| crystal | space group | case | theory | result |
|---|---|---|---|---|
| Y2Ni2Au | Cmmm | (010) slab | ML-r²SCAN | DFT-r2SCAN adsorption energy of atomic chlorine -2.63 eV |
| Pd2PtAu | P4/mmm | (221) surface | ML-RPBE | RPBE ΔE_ads(*S) -1.40 eV |
| NbIn5Al | P-1 | (102) slab | ML-RPBE | RPBE ΔE_ads(*H) -0.17 eV |
| Y7Pt2Ag9Sn6 | P3m1 | (10-10) slab | ML-RPBE | RPBE ΔE_ads(*H) -0.52 eV |
| NiBIr2ZnAl3 | P4mm | (201) slab | an ML model of the study of adsorption in HSE06 (starting from r2SCAN's structures) | E_ads(H) from HSE06 -0.73 eV |
| Cu8Ag | I4/mmm | (001) slab | ML-r²SCAN | adsorption energy of H2O calculated with the r²SCAN functional -0.34 eV |
| Zr4GaN2 | Cmcm | (130) slab | ML-RPBE | E_ads of OH (RPBE) -2.11 eV |
| Lu2Tc3Ge | P6_3/mmc | (0001) slab | ML-RPBE | RPBE ΔE_ads(*O) -0.86 eV |
| YMgPdIn | F-43m | (210) slab | an ML model of the study of adsorption in HSE06 (starting from r2SCAN's structures) | E_ads(H) from HSE06 -0.61 eV |
| Zr5Ta3 | P6_3/mcm | (0001) slab | ML-RPBE | RPBE ΔE_ads(*Cl) -2.59 eV |
| ZnReO3 | Pccn | (001) slab | ML-RPBE | RPBE ΔE_ads(*N) 0.34 eV |
| Sr4Fe3Al16 | P4/mmm | (221) surface | ML-RPBE | RPBE ΔE_ads(*N) -1.18 eV |
| SrHf15Si16 | Cm | (110) surface | an ML model of the study of adsorption in HSE06+D4 (starting from r2SCAN's structures) | ΔE_O* (HSE06+D4) -1.86 eV |
| MnAu6Ga | C2/m | (001) surface | ML-RPBE | E_ads of CO (RPBE) -0.18 eV |
| Mo2CoRh5 | Amm2 | (111) slab | an ML model of the study of adsorption in HSE06+D4 (starting from r2SCAN's structures) | energy of adsorption of CO from the D4-corrected HSE06 hybrid functional -2.38 eV |
| CaIr7 | Fm-3m | (111) slab | an ML model of the study of adsorption in HSE06+D4 (starting from r2SCAN's structures) | energy of adsorption of OH from the D4-corrected HSE06 hybrid functional -0.47 eV |
| ZrTiCuIn | P4mm | (100) slab | an ML model of the study of adsorption in HSE06+D4 (starting from r2SCAN's structures) | ΔE_H* (HSE06+D4) -1.11 eV |
| ordered CuMg0.5Hg0.5Te1.5S0.5 | Amm2 | (111) slab | ML-RPBE | RPBE ΔE_ads(*O) 0.96 eV |
| SrPt2Au4 | I4/mmm | (301) surface | ML-r²SCAN | adsorption energy of H2O calculated with the r²SCAN functional -0.83 eV |
| ordered In0.5Ga0.5As | P-4m2 | (001) slab | ML-r²SCAN | DFT-r2SCAN adsorption energy of atomic hydrogen 0.52 eV |
| Fr2Pt3Te4 | Fmmm | (001) slab | an ML model of the study of adsorption in HSE06 (starting from r2SCAN+rVV10's structures) | E_ads(S) from HSE06 0.72 eV |
| RuGe2 | I4/mcm | (110) slab | ML-r²SCAN | DFT-r2SCAN adsorption energy of atomic hydrogen -0.23 eV |
| Ba2BiIrO6 | R-3 | (0001) surface | ML-RPBE | RPBE ΔE_ads(*H) -0.73 eV |
| LaRu2C2 | Fddd | (111) slab | ML-RPBE | RPBE ΔE_ads(*H) -0.59 eV |
| Ni2CrPt2 | I4mm | (105) slab | ML-r²SCAN | DFT-r2SCAN adsorption energy of atomic hydrogen -0.69 eV |
| Sr3Ni3H10Se10O8 | P4_12_12 | (201) slab | an ML model of the study of adsorption in HSE06+D4 (starting from r2SCAN's structures) | energy of adsorption of NH3 from the D4-corrected HSE06 hybrid functional -1.20 eV |
| ZnIn2GeN4 | P-4 | (001) surface | an ML model of the study of adsorption in HSE06+D4 (starting from r2SCAN+rVV10's structures) | ΔE_O* (HSE06+D4) 1.29 eV |
| Zr4Ni3Si | I4/mmm | (001) slab | ML-RPBE | RPBE ΔE_ads(*N) -2.04 eV |
| Zr12BSi6N5 | P-3m1 | (01-11) slab | ML-r²SCAN | DFT-r2SCAN adsorption energy of atomic nitrogen -2.10 eV |
| MoAgAsS | P6_3mc | (21-30) slab | ML-RPBE | RPBE ΔE_ads(*H) -0.39 eV |
| LaRh4As3 | P4/mmm | (101) surface | an ML model of the study of adsorption in HSE06+D4 (starting from r2SCAN's structures) | ΔE_H* (HSE06+D4) -0.48 eV |
| Sc2TiN3 | I4/mmm | (110) slab | ML-RPBE | RPBE ΔE_ads(*C) 3.60 eV |